# Surrogate-model predictions for possibly hypothetical materials (not calculations)

Formula & Functional & Remark & Young's modulus [GPa] \\
\hline
amorphous TeO$_2$–ZrO$_2$ (62 mol% TeO$_2$, 38 mol% ZrO$_2$) & ML-r2SCAN+rVV10 & a learned potential made the glass & 58 \\